Estimates, from a fitted model

ML-estimated fundamental band gap [eV]:
Cu3LiAl2O6 2.24
N0.95As0.05 (Fd-3m, #227) 5.95
BaLaAgS3 2.67
RuO3 (P6322, #182) 0.64
Zr0.94Hf0.06Se2 1.10
GaSb0.53As0.47 0.79
Na2B6.4N1.6O13 3.74
Lu0.75Tm0.25AsO4 5.55
Al0.4Ga0.6As 1.94
Mg0.1Mn0.9GeN2 2.73
MnSb2MoO7 2.29
Li2GePbSe4 1.67
Cs5Ge0.98Sn0.02As3 0.98
Rb4PbI6 3.24
KZnBO3 4.12
Cs1.8Co0.2SnBrF5 3.38
Be0.4Mg0.6SiP2 (I-42d, #122) 2.18
Mg0.98V0.02F2 7.96
BaCr2O6 1.43
RuSi0.53Ge0.47 0.19
Cs3P0.4As0.6 0.89
HoTmNb2P2O13 4.05
Ce(BiS2)3 0.69
EuAl2S4 2.98